| Formula | Symmetry | Functional | Predicted VBM–CBM gap [eV] |
|---|---|---|---|
| Hf₂Te₁₆As₃ | #15 | ML-r2SCAN+rVV10 | 0.00 |
| Y₄CSe | #15 | ML-r²SCAN | 0.00 |
| MnCu₆Sn | #38 | ML-r²SCAN | 0.00 |
| Ag2Pt3TiSe6 | Cm | ML-r²SCAN | 0.09 |
| SrCu2In | Fm-3m | ML-r²SCAN | 0.00 |
| Ti6Co5Rh | Cmmm | ML-r²SCAN | 0.00 |
| La₃Au₂Sn₂ | #12 | ML-r²SCAN | 0.00 |
| LiSrIn₄ | #71 | ML-r2SCAN+rVV10 | 0.00 |
| MgAg₃Ga₃ | #148 | ML-r²SCAN | 0.00 |
| BaZn3Mg2 | P6/mmm | ML-r²SCAN | 0.00 |
| Ti₄AuAlC₂ | #187 | ML-r²SCAN | 0.00 |
| MgHgAl | #129 | ML-r²SCAN | 0.00 |
| ScZr₂Mg₂ | #63 | ML-r²SCAN | 0.00 |
| Li₄RhN₂ | #194 | ML-r²SCAN | 0.00 |
| Nb₂CI₂ | #164 | ML-r²SCAN | 0.00 |
| Sc7Nb8AlO32 | Cm | ML-r2SCANh | 4.66 |
| TlUSe₂F | #11 | ML-r2SCAN+rVV10 | 0.55 |
| Sr₂IrIn₇ | #115 | ML-r²SCAN | 0.00 |
| Sc₁₂YLi₅ | #71 | ML-r²SCAN | 0.00 |
| Hf₃H₈ | #166 | ML-r²SCAN | 0.00 |
| La₂NiIn₈ | #123 | ML-r²SCAN | 0.00 |
| NbGa₂Ir₃ | #123 | ML-r²SCAN | 0.00 |
| UCu₅Sn | #194 | ML-r²SCAN | 0.00 |
| Y5Pd6Pt5Au6 | I4/m | ML-r²SCAN | 0.00 |